Estimates, from a fitted model

Columns: ML-estimated Debye temperature [K]; ML-estimated bulk modulus B [gigapascals]; ML-estimated thermal conductivity [W m⁻¹ K⁻¹]; ML-estimated coefficient of linear thermal expansion [10⁻⁶/K]; ML-estimated Young's modulus [GPa]
TaMn0.02Fe1.21Te3 is 181 36.0 1.9 16 52
SrAl0.82Ga0.18Ge is 274 50.0 11 15 80
Pt3Al0.3Ga0.7 is 269 244 18 11 220
KHgAsSe3 is 142 19.5 0.50 25 26
LiScGe is 469 70 4.4 15 130
DyAsAu is 234 96 1.8 13 110
I4/mmm HoGa2Nb5 is 296 138 12 9 160
LaAl2Ir3 is 350 178 19 8 230
Ho3Sn4Pd4 (Immm, #71) is 253 101 11 14 110
ScI3 (scandium(III) iodide) is 134 13.9 1.2 25 24
Pd0.92Te2Ni0.08 is 209 63 20 14 71
ZnB3N is 731 146 15 7.8 240
SiGe2P3 is 327 37.3 11 11 70
SrMn2NiAsO4 is 349 81 2.4 12 110
Tb2Zr2O7 is 521 170 2.0 9 230
Gd4RhCd is 180 59 1.4 13 62
Ba0.85Ir2.8Rh1.2As12 is 321 135 4.6 8 180
GdAg2O4 is 329 129 2.5 11 120
Ga2LaMn3 (P6/mmm, #191) is 326 77 4.6 15 120
HfBaNiO4 (I4/mmm, #139) is 389 130 3.1 11 180
Na4Al3Si3S12Br is 278 27.7 1.1 18 33
P-1 Ba8IN2Cl4F4 is 191 37.1 0.77 21 45
CaAg2SnSe4 is 161 38.8 0.46 15 33
BBiTe is 164 33.5 8 15 50
Lu3Cu5O12 is 419 163 4.6 9 190
VBiS (P4/nmm, #129) is 198 60 2.5 14 72
NdCd2Cu is 210 65 19 18 68
LuGa2Sn is 247 72 29 17 90
Sr2Fe3As2O2 is 287 77 2.9 16 120
EuIrAl3 is 280 93 13 12 130
B2CO5 is 555 38.6 6.4 23 80
ScBiRh is 224 113 6.6 12 120